Estimates for ideal, clean interfaces

Compound, Functional, Remark, Ideal work of separation [J/m2]
Im-3m Fe(110) on I4/mcm CuAl2(110), ML-estimated r2SCAN+rVV10, -, 4
magnesium(0001)/cuprous oxide (111), ML-estimated r2SCAN+rVV10, this method failed a lab check: a work of adhesion's change between two substrates, 2.3